Estimated by a model fitted to DFT

## I4/mmm NbPd3(101) on R-3c InBO3(10-11)
surrogate r2SCAN+rVV10 results
remark: this method failed a lab check: work of separation
work of separation (WoS): 2.82 J/m²

## Cmcm NiB(111)/F-43m ZnSe(110) interface
surrogate r2SCAN+rVV10 results
remark: this method failed a lab check: work of separation
work of separation (WoS): 0.64 J/m²